Estimated by a model fitted to DFT

ML-predicted r2SCAN+rVV10 run on cubic OsSi (110) on top of rhombohedral AlF₃ (10-14) finished: work of separation W_sep = 0.58 J/m²
ML-predicted r2SCAN+rVV10 run on P6/mmm NbAu2(10-11) on I4/mmm Pt2Si(112) finished: work of separation W_sep = 3.13 J/m²